Predictions of a model fitted to DFT (not calculations).

K3Rb3RaNaF11 (space group P2_1/c) by ML-hybrid DFT (HSE06) -> estimated band gap 3.68 eV
PtBiP (space group P2_1/c) by ML-hybrid DFT (HSE06) -> estimated band gap 0.00 eV
Cs4AlTl2ClF8 (space group P2_1/m) by ML-hybrid DFT (HSE06) -> estimated band gap 5.01 eV
C16H12Cl2OS (space group P2_1) by ML-hybrid DFT (HSE06) -> estimated band gap 3.65 eV
Zr4C3O2 (space group R-3m) by ML-hybrid DFT (HSE06) -> estimated band gap 0.00 eV
Na5Ag2F13 (space group P6_3mc) by ML-DD-r2SCANH with spin-orbit coupling -> estimated band gap 4.83 eV
MgSc2HfN4 (space group P2/m) by ML-hybrid DFT (HSE06) -> estimated band gap 1.24 eV
BeGaAl2HfN5 (space group C222_1) by ML-DD-RSH-CAM with spin-orbit coupling -> estimated band gap 4.52 eV
K6FeTeAs3P7 (space group Fmmm) by ML-HSE06+D3 -> estimated band gap 1.61 eV
MgBeTe2 (space group I-42d) by ML-QSGW -> estimated band gap 3.84 eV
MgCdTa4O12 (space group Cmmm) by ML-hybrid DFT (HSE06) -> estimated band gap 4.08 eV
Ca6As3P (space group P2_1/c) by ML-hybrid DFT (HSE06) -> estimated band gap 1.80 eV
Be3Zn8BaTe12 (space group P1) by ML-HSEsol -> estimated band gap 2.35 eV
ZrTe2O6 (space group C2/m) by ML-hybrid DFT (HSE06) -> estimated band gap 4.28 eV
LiNiSrO4 (space group Imma) by ML-hybrid DFT (HSE06) -> estimated band gap 2.11 eV
HgCdSi2As4 (space group Pc) by ML-G0W0 with spin-orbit coupling -> estimated band gap 1.01 eV